ML-r2SCAN+rVV10 and r2SCAN gives Ag2SiTe3 (Cmc21) an electron Fröhlich coupling constant of 0.137.
ML-r²SCAN gives MgCaMo2O8 (I-4m2) an electron Fröhlich coupling constant of 4.0.
ML-r2SCAN+rVV10 and r2SCAN predicts that BaAg2GeS4 (I222) has an electron Fröhlich coupling constant of 1.09.
ML-r2SCAN+rVV10 and r2SCAN gives K2BaCdAs2 (Pmc2_1) an electron Fröhlich coupling constant of 0.50.
ML-r2SCAN+rVV10 and r2SCAN gives Cd3In2Se6 (R3) an electron Fröhlich coupling constant of 0.48.
ML-r²SCAN gives Sr3YIrSO9 (P2/m) an electron Fröhlich coupling constant of 3.04.
ML-r²SCAN predicts that CsGdNbN3 (Imm2) has an electron Fröhlich coupling constant of 1.57.
ML-r²SCAN gives scheelite-type CaZnF4 an electron Fröhlich coupling constant of 5.1.
ML-r2SCAN+rVV10 and r2SCAN predicts that ZnC4ONH7Cl (C2/m) has an electron Fröhlich coupling constant of 4.6.
ML-r²SCAN predicts that RbGa2Si3PtAu (P1) has an electron Fröhlich coupling constant of 0.278.
ML-r2SCAN+rVV10 and r2SCAN gives La3As3Se8S4 (P-1) an electron Fröhlich coupling constant of 1.43.
ML-r²SCAN predicts that Be2Ge2NP3 (C2) has an electron Fröhlich coupling constant of 0.203.
ML-r²SCAN gives Y3IrO6 (R-3) an electron Fröhlich coupling constant of 4.6.
ML-r²SCAN predicts that cubic zirconium oxide sulfide has an electron Fröhlich coupling constant of 1.40.
ML-r2SCAN+rVV10 and r2SCAN gives PdSn4ONH7Cl (C2/m) an electron Fröhlich coupling constant of 1.54.
ML-r²SCAN predicts that SrCu2Po2 (I4/mmm) has an electron Fröhlich coupling constant of 0.60.
ML-r2SCAN+rVV10 and r2SCAN gives AlSbTe (Pnma) an electron Fröhlich coupling constant of 0.233.
ML-r2SCAN+rVV10 and r2SCAN gives SbSe5 (C2) an electron Fröhlich coupling constant of 0.51.
ML-r²SCAN predicts that Rb2Ba2Te3 (Fdd2) has an electron Fröhlich coupling constant of 2.64.
ML-r²SCAN predicts that BaMnSeF (Cmme) has an electron Fröhlich coupling constant of 2.62.
ML-r²SCAN predicts that Ba12MgZr3Pd4O24 (P-1) has an electron Fröhlich coupling constant of 5.2.
ML-r2SCAN+rVV10 and r2SCAN gives Sr8Sb2P5 (P-62m) an electron Fröhlich coupling constant of 0.94.
ML-r2SCAN+rVV10 and r2SCAN gives Na7Al2Sb5 (P2_1/m) an electron Fröhlich coupling constant of 0.91.
ML-r²SCAN gives PbB6O10 (P21/c) an electron Fröhlich coupling constant of 6.1.